Surrogate-model predictions

[ML-predicted HSE06] zinc-blende SiGe [F-43m], B on Ge's site next to interstitial Mn, an ordered alloy: energy lowering upon pairing, B_Ge(-1) + Mn_i(+1) → B_Ge–Mn_i(0) = 0.56 eV
[surrogate HSE06] alpha-Al2O3 [R-3c], As_Al-Mo_Al complex: binding energy when E_F lies at the conduction band's bottom = -0.1 eV